ML-hybrid DFT (HSE06) gives LaNi2ScThO4Pt (space group P4mm) an estimated energy band gap of 0.00 eV. ML-r²SCAN+rVV10 gives melt-quenched amorphous Si0.43Y0.38In0.19O1.14N0.38 (remark: a learned potential made the glass) an E of 110 GPa. ML-DFT (r2SCAN) predicts that CaGd2F8 (space group C2/m) has an effective mass of holes of 7.7 m0. ML-r²SCAN+rVV10 predicts that Fr2CaCd3I6Br4 (space group P2_1) has a G of 5.0 GPa. ML-r²SCAN with hybrid band edges predicts that a-Lu0.7Sn0.3O1.65 on top of 4H-SiC (remark: a learned potential made the glass; this method failed a lab check) has a conduction band offset (Lu0.7Sn0.3O1.65 relative to 4H-SiC) of -0.72 eV. ML-DFT (r2SCAN) gives GaMo3O6 (space group C2/m) an estimated energy band gap of 0.00 eV. ML-DFT (r2SCAN) predicts that SrCrSnAs2 (space group P4/nmm) has an E_f of -0.62 eV per atom. ML-r²SCAN+rVV10 gives Ba2Sr6Ca16Fe3Bi9F8 (space group I4/mmm) a ħω_p of 0.98 eV. ML-r²SCAN with HSE06 band edges predicts that a Rh3Se8/GaAs(001) Schottky contact (remark: this method failed a lab check) has a Schottky barrier to the conduction band of 0.76 eV. ML-DFT (r2SCAN) predicts that Mo at infinite dilution in niobium metal (space group P6_3/mmc) has an enthalpy of solution from the pure element of -0.08 eV. ML-DFT (r2SCAN) gives CaSnO3 (space group R-3) (remark: without LO-TO splitting) a maximum zone-center phonon frequency (no LO-TO splitting) of 626 cm-1. ML-DFT (r2SCAN) gives the (010) surface plane of SrCu4Si (space group Cmmm) a fluorine adsorption energy calculated with the r²SCAN functional of -2.63 eV. ML-r²SCAN with HSE06 band edges gives ZrNi2Ga on AlGaN2(000-1) (remark: this method failed a lab check) a Schottky barrier to the conduction band of 2.08 eV. ML-DFT (r2SCAN) gives Y(SbO3)3 (space group P21/c) a G of 87 GPa. ML-r²SCAN with HSE06 band edges gives interstitial aluminum (Al_i) in aluminium niobate (space group P-1) (at the allowed chemical potentials that minimize its formation energy) (remark: further charges may be stable) a ΔHf (EF = E_VBM + Eg/2) of 0.07 eV. ML-r²SCAN with HSE06's shift gives melt-quenched amorphous HfO2–ZrO2–Al2O3 (50 mol% HfO2, 33.7 mol% ZrO2, 16.3 mol% Al2O3) (remark: a learned potential made the glass; this method failed a lab check) an estimated Tauc band gap of 5.37 eV. ML-r²SCAN+rVV10 gives Bi6H6Cl2KNSe3S (space group P2_1/c) an effective mass of holes of 1.01 m0. ML-r²SCAN+rVV10 gives a dilute Co solute in Sb (space group R-3m) an enthalpy of solution from the pure element of 1.56 eV. ML-DFT (r2SCAN) gives amorphous Hf53Y30Al17 oxide (remark: a learned potential made the glass) a DC dielectric constant of 17.6. ML-r²SCAN+rVV10 predicts that the Pd(100)/1L Bi2Te3 junction has a Wad (unrelaxed) of 2.42 J/m². ML-DFT (r2SCAN) gives Ca4Si8O17(BO3)2 (space group P1) a low-frequency dielectric constant of 6.44. ML-DFT (r2SCAN) predicts that Nd2Mo3O12 (space group C2/c) has an effective mass of electrons of 3.6 m0. ML-r²SCAN+U+rVV10 gives Cs2Pd2I5 (space group Ima2) a ħω_p of 1.32 eV. ML-r²SCAN+rVV10 gives Bi2B4S9 (space group P2_1/m) an isotopically pure average lattice thermal conductivity at room temperature (r2SCAN, BTE) of 2.07 W/m·K.